{"formula": "TaNb4Si3", "sg": "I4/mcm", "xc": "ML-r²SCAN", "longitudinal sound speed [km/s]": 6.61}
{"formula": "LaGd", "sg": "P6_3/mmc, no. 194", "xc": "ML-r²SCAN", "longitudinal sound speed [km/s]": 2.86}
{"formula": "Sr2LaPd4V4", "sg": "Immm, no. 71", "xc": "ML-r²SCAN", "longitudinal sound speed [km/s]": 4.04}
{"formula": "ScPt6In", "sg": "P4/mmm, no. 123", "xc": "ML-r²SCAN", "longitudinal sound speed [km/s]": 4.33}